Estimated by a model fitted to DFT

According to ML-r²SCAN+rVV10, R-3m CuGaO2(01-12) on Ima2 Sr2In2O5(100) has a W_sep of 1.4 J m-2.
At the ML-r²SCAN+rVV10 level, a film of Ta₂C (011̄1) on CsO (010) (remark: this method failed a lab check: work of separation) shows a W_sep of 1.9 J m-2.
According to ML-r²SCAN+rVV10, I4/mmm In(001) on Fm-3m MnS(100) (remark: this method failed a lab check: work of separation) has a W_sep of 0.6 J m-2.
According to ML-r²SCAN+rVV10, a film of Hf₂Si (001) on Rh (100) has a W_sep of 5.6 J m-2.
According to ML-r²SCAN+rVV10, a film of RbIO₃ (112̄0) on KTbS₂ (101̄4) has a W_sep of 0.4 J m-2.
At the ML-r²SCAN+rVV10 level, a film of ZrSe₃ (001) on BeSe (100) shows a W_sep of 0.3 J m-2.
At the ML-r²SCAN+rVV10 level, a film of Ga₂AsP (112) [zincblende (110)] on PrScO₃ (100) shows a W_sep of 1.4 J m-2.
At the ML-r²SCAN+rVV10 level, Y(0001) on BaO-ended BaTiO3(001) (cubic perovskite structure) (remark: this method failed a lab check: a work of adhesion's change between two substrates) shows a W_sep of 1.1 J m-2.
At the ML-r²SCAN+rVV10 level, a film of Cr₅B₃ (001) on HfW₂ (100) shows a W_sep of 5.8 J m-2.
According to ML-r²SCAN+rVV10, Fm-3m Fe3Al(110) on P63/mmc V2GaC(0001) has a W_sep of 5.2 J m-2.
According to ML-r²SCAN+rVV10, a film of TaSe₃ (101̄) on Ba₂PbO₄ (112) (remark: this method failed a lab check: work of separation) has a W_sep of 0.4 J m-2.
According to ML-r²SCAN+rVV10, P-6m2 TaN(10-10) on C2/m Y2Si2O7(110) (remark: this method failed a lab check: work of separation) has a W_sep of 1 J m-2.
At the ML-r²SCAN+rVV10 level, a film of HfN (100) on RuSi (100) (remark: this method failed a lab check: work of separation) shows a W_sep of 3.7 J m-2.
At the ML-r²SCAN+rVV10 level, a film of Bi₂TeO₆ (110) on B₆O (101̄1) shows a W_sep of 3.7 J m-2.
At the ML-r²SCAN+rVV10 level, Pd (111) on top of Bi₂O₃ (1̄01) (remark: this method failed a lab check: a work of adhesion's change between two substrates) shows a W_sep of 1.2 J m-2.
At the ML-r²SCAN+rVV10 level, a film of HfH₂ (101) on Ti₂GaN (0001) shows a W_sep of 3.5 J m-2.
At the ML-r²SCAN+rVV10 level, a film of Nb₃Ge (100) on AgBr (100) (remark: this method failed a lab check: work of separation) shows a W_sep of 1.9 J m-2.
At the ML-r²SCAN+rVV10 level, a film of SrCN₂ (011̄2) on MgAl₂C₂ (101̄1) shows a W_sep of 1 J m-2.
At the ML-r²SCAN+rVV10 level, a film of Ag (111) on PbTi₃O₇ (100) (remark: this method failed a lab check: work of separation) shows a W_sep of 0.6 J m-2.
At the ML-r²SCAN+rVV10 level, a film of SnTe (100) on CdP₂ (010) shows a W_sep of 0.5 J m-2.
At the ML-r²SCAN+rVV10 level, a film of BaAg₅ (112̄1) on Zr (0001) shows a W_sep of 2.4 J m-2.
According to ML-r²SCAN+rVV10, Cu₃Au (111) on top of WO₂ (111) (remark: this method has passed no lab check, and failed one on pairs that react) has a W_sep of 1.8 J m-2.
According to ML-r²SCAN+rVV10, P63/mmc Zr(0001) on Pm-3n V3Si(111) has a W_sep of 4.3 J m-2.
According to ML-r²SCAN+rVV10, P63/mmc Zr2InN(0001) on F-43m ZrCoBi(110) (remark: this method failed a lab check: work of separation) has a W_sep of 3.2 J m-2.